ML estimates for possibly hypothetical materials

Q: What does ML-HSE06 give for O vacancy in Mg3NiO4 (P4/mmm) (remark: further charges may be stable)?
A: The E$_{c}$ − ε(+1/0) is 2.6 eV.

Q: What does ML-DD-RSH-CAM give for Mo on V's site in Ag4AlVO6 (Pmn21) (remark: further charges may be stable)?
A: The E$_{c}$ − ε(+1/0) is 0.5 eV.

Task: estimate the ML-r2SCAN+rVV10 with HSE06 band edges result for a gallium substitutional on copper in Cu$_{2}$MgGeTe$_{4}$ (I$\bar{4}$2m) (remark: further charges may be stable).
Answer: E$_{c}$ − ε(+1/0) 0.2 eV

Q: What does ML-r2SCAN+rVV10 with HSE06 band edges give for interstitial As in Ba3Tl2As4 (C2/c) (remark: further charges may be stable)?
A: The E$_{c}$ − ε(+1/0) is 0.5 eV.